crystal	symmetry	system	theory	remark	result
CsMnN2	Cmce	(111) surface	ML-RPBE	-	DFT-RPBE OH adsorption energy -0.4 eV
CsKNaCd2F7	Cc	-	ML-DFT-PBEsol	-	shear modulus G 19 GPa
trigonal SnSe₂	#164	tin-site chromium	ML-r2SCAN+rVV10 with HSE06 band edges	further charges may be stable	(0/-) charge transition level above the VBM 0.9 eV
trigonal NaBaTbBr₆	#163	neutral sodium monovacancy, Na-rich	ML-r2SCAN+rVV10	-	formation energy E_f 5.1 eV
triclinic CaPtSiO₅	#2	(01-1) slab, from the bulk band edges	ML-DFT (r2SCAN)	-	valence band maximum below the vacuum level 6.3 eV
monoclinic NaZnAl₂N₃	#12	nitrogen-site carbon	ML-DD-RSH-CAM	further charges may be stable	(+/0) charge transition level above the VBM 0.8 eV
tetragonal La₄ZnO₄TeSe₂	#119	-	ML-DFT (r2SCAN)	without LO-TO splitting	highest-frequency Γ mode without LO–TO splitting 469 cm-1
monoclinic KLiF₂	#15	(010) slab, from the bulk band edges	ML-DFT (r2SCAN)	-	valence band maximum below the vacuum level 7.1 eV
orthorhombic Lu₂TiO₅	#62	-	ML-hybrid DFT (HSE06)	-	high-frequency dielectric constant 4.0
orthorhombic Ba₃GaSb₃	#62	-	ML-r2SCAN+rVV10	-	shear modulus G 18 GPa
Pnma NiGe(101) on R-3 Ba2BiSbO6(11-20)	-	-	ML-r2SCAN+rVV10	this method failed a lab check	work of separation per unit area 1.3 J m⁻²
tetragonal BeCdSi₂As₄	#82	-	ML-DFT (r2SCAN)	-	average lattice thermal conductivity κL at room temperature without isotope scattering (Boltzmann transport equation, r2SCAN) 17 W/(m K)